Surrogate-model predictions for real and hypothetical materials (not simulated directly).

Q: What does ML-DFT-r2SCAN give for Dy5O3 [P6_3/mcm, no. 193]?
A: The electron-phonon resistivity at 300 K is 115 uOhm cm.

Q: What does ML-r²SCAN+rVV10 with HSE06 band edges give for As_S in zirconium trisulphide [Cmcm, no. 63] (remark: further charges may be stable)?
A: The (+/0) level relative to the valence band maximum is 0.8 eV.

Task: estimate the ML-DFT-r2SCAN result for the (10-11) surface of MgTi2C [R-3m].
Answer: work function Φ 3.6 eV

Q: What does ML-DFT-r2SCAN give for Zr in Co at 550 K?
A: The grain boundary segregation free energy is -1.0 eV.

Task: estimate the ML-DFT-r2SCAN result for Cs2Cd3Se4 [Ibam, no. 72].
Answer: clamped-ion permittivity ε∞ computed with the r2SCAN functional 4.9

Q: What does ML-rev-vdW-DF2 give for Sc2OCl2 [P3m1, no. 156]?
A: The formation enthalpy is -2.5 eV per atom.

Task: estimate the ML-r²SCAN+U result for iron(III) oxyfluoride (100) [Pmmn, no. 59].
Answer: ionization potential 7.6 eV

Q: What does ML-DFT-HSE06 give for Cu2NiTeO6 [C2/c, no. 15]?
A: The high-frequency relative permittivity is 4.4.